Properties predicted by machine learning for materials that may not exist.

compound	symmetry	functional	linear birefringence
RuCo3Gd10O24	C2/m	ML-hybrid DFT (HSE06)	0.26
Sr6Te5S	C2/m	ML-hybrid DFT (HSE06)	0.00
In3Mg3Hg3Na2CsSe12	I222	ML-r²SCAN, of the electrons alone, at long wavelengths	0.11
PdCsCl3	I4_1/amd	ML-r²SCAN+rVV10 and HSE06	0.24
CoSO4Cl	P-1	ML-hybrid DFT (HSE06)	0.28
ZnGeOS	P2_1/m	ML-hybrid DFT (HSE06)	0.26
ZnPoO3	P21/c	ML-r²SCANh, of the electrons alone, at long wavelengths	0.15
AgBaF6	P1	ML-r²SCAN and HSE06	0.31
V2AlGaO6	R3	ML-r²SCAN+U and HSE06	0.04
Bi2NdO4Br	P4/mmm	ML-hybrid DFT (HSE06)	0.17
Cu6Mg3Ge3Te4S8	P2_1	ML-r²SCAN and r²SCAN+rVV10	0.11
WPaBa2O6	Fm-3m	ML-HSE06, of the electrons alone, at long wavelengths	0.00
Sn12H24IBaO6	R-3	ML-r²SCAN and r²SCAN+rVV10	0.04
SnBa3Sb2As2	P2_12_12_1	ML-hybrid DFT (HSE06)	0.37
NaGeAsO5	C2/c	ML-hybrid DFT (HSE06)	0.06
SnZnO3	Pnma	ML-r²SCANh, of the electrons alone, at long wavelengths	0.02
ZnMnY2K2Te6	Cmcm	ML-r²SCAN and r²SCAN+rVV10	0.35
Hf3FeF15	R-3c	ML-hybrid DFT (HSE06)	0.01
CuLu2KS4	P3	ML-hybrid DFT (HSE06)	0.18
AlNdO3	R-3c	ML-DFT (r2SCAN)	0.03
Sr2Ra2P2O	I4/mmm	ML-hybrid DFT (HSE06)	0.14
AlGa2As3	I-4m2	ML-hybrid DFT (HSE06)	0.01
Gd4O7BCl	P2_1/c	ML-r²SCAN, of the electrons alone, at long wavelengths	0.04
CsRb3K2Sb2	P3m1	ML-hybrid DFT (HSE06)	0.08